Rough figures, taken from calculations and perturbed at random.

This section concerns ScSi on CdZnTe2(110) (remark: this method failed a lab check: a barrier's change between two contacts on one III–V crystal; this method failed a lab check: a barrier's change between two nitrides or other such compounds on Si or Ge), whose hole barrier in approximate r2SCAN with HSE06 band edges is 1.73 eV.
Here the hole barrier for TiSi on Si(111), with segregated Ag (remark: this method failed its lab check) is given by approximate r2SCAN with HSE06 band edges as about 0.9 eV.
For a system consisting of rhombohedral Sb$_{2}$TeSe$_{2}$(0001) with a hexagonal Ti(0001) overlayer (remark: this method failed a lab check: a barrier's change between two metals on one substrate), the approximate r2SCAN+rVV10 with HSE06 band edges hole barrier is about 0.91 eV.
[approximate r2SCAN+rVV10 with HSE06 band edges] The hole barrier for tetragonal SnO(001) with a hexagonal NbB$_{2}$(0001) overlayer (remark: this method failed a lab check: a barrier's change between two metals on one substrate) is -0.30 eV.
Checked the approximate r2SCAN with HSE06 band edges hole barrier for Gd3Si5 on Si(001), with segregated Be (remark: this method failed its lab check; 4f levels left out) and got 0.95 eV.
This section concerns Fm-3m YH2(111) on Fm-3m ZrO2(111) (remark: this method failed a lab check: a barrier's change between two metals on one substrate), whose hole barrier in approximate r2SCAN+rVV10 with HSE06 band edges is about 3.9 eV.
In this work, the hole barrier for rhombohedral ZnGeO$_{3}$(0001) with a cubic ScAl$_{3}$(111) overlayer (remark: this method failed a lab check: a barrier's change between two metals on one substrate) at the approximate r2SCAN+rVV10 with HSE06 band edges level is about 3.57 eV.
What does approximate r2SCAN with HSE06 band edges give for the hole barrier of Ti3Ca on amorphous ZrO2 (remark: a learned potential made the glass; doubtful)? about 4.37 eV.
Property: hole barrier; system: a film of V on SiGe(110); approximate r2SCAN with HSE06 band edges value: 0.56 eV.
For chalcopyrite CuBS$_{2}$(103) with a β-Co(111) overlayer (remark: this method failed a lab check: a barrier's change between two metals on one substrate), the hole barrier expected from approximate r2SCAN+rVV10 with HSE06 band edges is about 1.52 eV.
For MoSi2 on Si(111), with segregated Ag (remark: this method failed its lab check), the approximate r2SCAN with HSE06 band edges hole barrier is 0.4 eV.
Approximate r2SCAN with HSE06 band edges predicts the hole barrier for a film of NiGa on CdZnTe$_{2}$(001) (remark: this method failed a lab check: a barrier's change between two contacts on one III–V crystal; this method failed a lab check: a barrier's change between two nitrides or other such compounds on Si or Ge) to be 0.66 eV.
For a system consisting of monoclinic In$_{6}$S$_{7}$(001) with a body-centered cubic Ta(111) overlayer (remark: this method failed a lab check: a barrier's change between two metals on one substrate), the approximate r2SCAN+rVV10 with HSE06 band edges hole barrier is 1.1 eV.
